Machine-learning estimates, not calculations

Crystal  Symmetry  System  Theory  Rate-limiting migration barrier [eV]
Al2O3  R-3c  Se(O) diffusing via V(O) carrying total charge +2, corundum  ML-predicted r2SCAN  2.72